As discussed, the ML-estimated phonon thermal conductivity of CuIn₀.₂₆Al₀.₇₄Te₂ is 4.72 W/(m K).